Rough figures, taken from calculations and perturbed at random.

Within approximate DFT-HSE06, the E_bind (neutral pair from neutral constituents, positive = bound) for Sn on Si's site next to interstitial F in α-quartz SiO2 (P3221) (remark: Sn_Si–F_i can rearrange into a lower defect; F_i can rearrange into a lower defect) comes to 0.4 eV.
Approximate DFT-HSE06 E_bind (neutral pair from neutral constituents, positive = bound) for Li(Zn)–Sn(In) in GaInO₄Zn (P2/m, an ordered alloy): about 2.67 eV.
Question: For Ba on Hf's site next to Lu on Hf's site in monoclinic HfO2 (P21/c) (remark: the host may rearrange around Ba_Hf–Lu_Hf(0); the host may rearrange around Ba_Hf(0)), what is the E_bind (neutral pair from neutral constituents, positive = bound) in approximate DFT-HSE06? Answer: 0.60 eV.
The approximate DFT-HSE06 prediction for the E_bind (neutral pair from neutral constituents, positive = bound) of interstitial O next to interstitial O in 4H-SiC (P63mc) is about 1.32 eV.
For Mg(Al)–S(N) in AlN, the approximate DFT-HSE06 E_bind (neutral pair from neutral constituents, positive = bound) is about 5.56 eV.
The E_bind (neutral pair from neutral constituents, positive = bound) that approximate DFT-HSE06 assigns to Al(Si)–Cᵢ in Si (remark: Al_Si–C_i can rearrange into a lower defect) is 1.67 eV.
Modelling Ga(Zr)–Nb(Zr) in monoclinic O₂Zr (P2₁/c) with approximate DFT-HSE06, one finds that the E_bind (neutral pair from neutral constituents, positive = bound) is 3.59 eV.
For reference, the approximate DFT-HSE06 E_bind (neutral pair from neutral constituents, positive = bound) for Ga(In)–Ga(In) in bixbyite In₂O₃ is about 0.01 eV.
Within the approximate DFT-HSE06 approximation, the E_bind (neutral pair from neutral constituents, positive = bound) for P on S's site next to P on S's site in 2H-MoS2 (P63/mmc) (remark: P_S–P_S(0) has its parts in two layers) takes the value about 0.9 eV.
Checked the approximate DFT-HSE06 E_bind (neutral pair from neutral constituents, positive = bound) for Ge(C)–O(C) in C (Fd-3m) and got 2.2 eV.
Based on approximate DFT-HSE06, the E_bind (neutral pair from neutral constituents, positive = bound) for C on Ga's site next to Ca on Ga's site in wurtzite GaN (P63mc) is estimated at 4.65 eV.
Note on Ga(Si)–O(C) in 4H-CSi (P6₃mc): E_bind (neutral pair from neutral constituents, positive = bound) with approximate DFT-HSE06 is 3.1 eV.
Next is Nb(Ti)–Hᵢ in rutile O₂Ti (P4₂/mnm) (remark: sensitive to the host's soft mode), where approximate DFT-HSE06 puts the E_bind (neutral pair from neutral constituents, positive = bound) at about 0.41 eV.
In approximate DFT-HSE06, the E_bind (neutral pair from neutral constituents, positive = bound) associated with Si(In)–Sn(In) in CuAu-I ordered In₀.₅Ga₀.₅As (P-4m2, an ordered alloy) is -0.11 eV.
For a system consisting of Ge(Al)–Zr(Al) in α-Al₂O₃ (R-3c), the approximate DFT-HSE06 E_bind (neutral pair from neutral constituents, positive = bound) is 2.43 eV.
For the E_bind (neutral pair from neutral constituents, positive = bound) of Hf(Al)–O(N) in AlN, approximate DFT-HSE06 yields about 1.24 eV.
Going by approximate DFT-HSE06, the E_bind (neutral pair from neutral constituents, positive = bound) for C(Si)–P(Si) in beta-N₄Si₃ should be about 2.15 eV.
The approximate DFT-HSE06 E_bind (neutral pair from neutral constituents, positive = bound) for Sc(Hf)–Sr(Hf) in HfO₂ (Pca2₁) is 0.7 eV.
